Compound  Space group  Functional  Result
SrTa2O3(AsO4)2  Pnnm  ML-HSE06  clamped-ion dielectric permittivity ε(∞) 3.33
orthorhombic AuInS₂  No. 45  ML-r2SCAN  electronic dielectric permittivity ε_el (r2SCAN meta-GGA) 6.60
tetragonal Au(GaF₄)F  No. 85  ML-HSE06  clamped-ion dielectric permittivity ε(∞) 2.86
rhombohedral SrSn(BO₃)₂  No. 148  ML-r2SCANh  clamped-ion dielectric permittivity ε(∞) 2.95
orthorhombic CdHg₄Se₄S  No. 44  ML-HSE06  clamped-ion dielectric permittivity ε(∞) 9.6
tetragonal HgH₄F₅  No. 88  ML-HSE06  clamped-ion dielectric permittivity ε(∞) 2.22
cubic Rb₅GaS₈  No. 216  ML-HSE06  clamped-ion dielectric permittivity ε(∞) 3.30
Gd2Mo3O12  P-421m  ML-r2SCAN  clamped-ion dielectric permittivity ε(∞) 3.27
rhombohedral Pb₂Fe(BO₃)₂  No. 167  ML-r2SCAN+U and HSE06  clamped-ion dielectric permittivity ε(∞) 4.56
monoclinic Ca₂AlPO₆  No. 12  ML-r2SCAN  clamped-ion dielectric permittivity ε(∞) 3.45
monoclinic Ga₄HfO₈  No. 12  ML-r2SCAN  clamped-ion dielectric permittivity ε(∞) 3.66
AgTaS3  P-1  ML-r2SCAN and r2SCAN+rVV10  clamped-ion dielectric permittivity ε(∞) 11.2